Estimated by a model fitted to DFT

Crystal	Functional	Remark	Work of separation [J/m2]
P63/mmc Sr(0001) on P63/mmc Dy(0001)	surrogate r2SCAN+rVV10	-	1.34
GaN(111)B (F-43m)/HfO2(101) (P42/nmc)	surrogate r2SCAN+rVV10	-	2.8
BaSnO3(100) (Pm-3m)/Ba4As2O(001) (I4/mmm)	surrogate r2SCAN+rVV10	-	1.67
Co2MnSn(100) (Fm-3m)/Sb2Te2Se(0001) (R-3m)	surrogate r2SCAN+rVV10	this method failed a lab check: work of separation	1.78